Surrogate-model predictions

Crystal  Symmetry  System  Theory  Result
diamond cubic Si  -  Sc on Si's site next to interstitial Cl  ML-predicted HSE06  charge-conserving binding energy for Sc_Si(-1) + Cl_i(+1) → Sc_Si–Cl_i(0) 1.12 eV
α-Al2O3  -  Ca_Al-O_i pair  estimated HSE06  binding energy (positive if they attract) (Ca_Al(-1) + O_i(+1) → Ca_Al–O_i(0)) 1.32 eV
HfO2  Pca21  extra Fe atom between lattice sites with S at a site normally held by O as its nearest neighbour  ML-predicted HSE06  energy gain upon S_O(0) + Fe_i(+2) → S_O–Fe_i(+2) 0.61 eV
HfZrO4  Pc  nearest-neighbor pair of a C atom at an interstitial site and Lu on the Zr site, an ordered alloy  ML-HSE06  binding energy of the complex formed via Lu_Zr(-1) + C_i(0) → Lu_Zr–C_i(-1) 0.27 eV
β-Ga2O3  -  O interstitial paired with the Mn interstitial at nearest-neighbour distance  estimated HSE06  reaction energy gain for Mn_i(+1) + O_i(-2) → Mn_i–O_i(-1) 1.59 eV
bixbyite In2O3  -  Mg on In's site next to Ta on In's site  estimated HSE06  pair binding energy at total charge +2 0.28 eV
wurtzite AlN  P63mc  boron substituting for aluminum next to tungsten in place of one aluminum atom  surrogate HSE06  charge-neutral pair binding energy 0.34 eV
3C-SiC  -  complex of Mg at a C site and interstitial Co  ML-predicted HSE06  reaction energy gain for Mg_C(-1) + Co_i(+1) → Mg_C–Co_i(0) 2.06 eV
wurtzite ZnO  P63mc  F replacing an O atom next to Ta at a Zn site  estimated HSE06  binding energy (positive if they attract) (between neutral defects) -0.68 eV
quartz (SiO2)  P3221  I at an O site paired with a N atom occupying an O site  ML-estimated HSE06  fixed-charge binding energy (q = +2) 0.76 eV
tetragonal SrTiO3  -  complex of B at a Ti site and Sb substituting for Ti  surrogate HSE06  complex binding energy, B_Ti(0) + Sb_Ti(+1) → B_Ti–Sb_Ti(+1) 0.06 eV
zinc-blende GaSb  F-43m  nearest-neighbor pair of substitutional F on the Sb sublattice and substitutional F on the Sb sublattice  ML-HSE06  binding energy of the neutral pair 1.16 eV
crystalline InGaZnO4, with Ga and Zn ordered in rows  -  Hf occupying one Ga site next to substitutional Li on the Zn site  ML-predicted HSE06  stabilization energy of the pair in Hf_Ga(+1) + Li_Zn(0) → Hf_Ga–Li_Zn(+1) 0.15 eV
wurtzite GaN  -  Mg_Ga substitution next to Nb at a Ga site  ML-estimated HSE06  binding energy for Mg_Ga(-1) + Nb_Ga(+2) → Mg_Ga–Nb_Ga(+1) 1.06 eV
SiGe, ordered as zinc blende (the real alloy is random)  -  Ni at an interstitial site and the O_i defect side by side  ML-HSE06  energy gain upon Ni_i(+1) + O_i(0) → Ni_i–O_i(+1) 0.31 eV
zinc-blende GaAs  -  nearest-neighbor pair of a F atom occupying an As site and B replacing a Ga atom  surrogate HSE06  binding energy of the pair in charge state -2 0.44 eV